* non-crystalline aluminum scandium oxynitride (Al0.8Sc0.2O0.629N0.581): ML-r2SCAN+rVV10 (remark: a learned potential made the glass) E-modulus 179 GPa
* amorphous Te62Ta30Si8: ML-r2SCAN (remark: a learned potential made the glass; the modulus is about 15% above a fully relaxed glass's) E-modulus 33.8 GPa
* amorphous Sn42In34Ge18Al6 oxide: ML-r2SCAN+rVV10 (remark: a learned potential made the glass) E-modulus 112 GPa
* amorphous B71N22Zr7 at 2.820 g/cm³: ML-r2SCAN+rVV10 (remark: a learned potential made the glass) E-modulus 413 GPa
* non-crystalline lanthanum magnesium oxynitride (La0.66Mg0.34O1.14N0.127): ML-r2SCAN+rVV10 (remark: a learned potential made the glass) E-modulus 83 GPa
* non-crystalline aluminum silicon hafnium oxynitride (Al0.61Si0.24Hf0.15O1.297N0.266): ML-r2SCAN+rVV10 (remark: a learned potential made the glass) E-modulus 149 GPa
* non-crystalline Se0.85In0.1Sn0.05: ML-r2SCAN+rVV10 (remark: a learned potential made the glass) E-modulus 17.1 GPa
* non-crystalline Te0.72Ta0.28O2.14: ML-r2SCAN+rVV10 (remark: a learned potential made the glass) E-modulus 57 GPa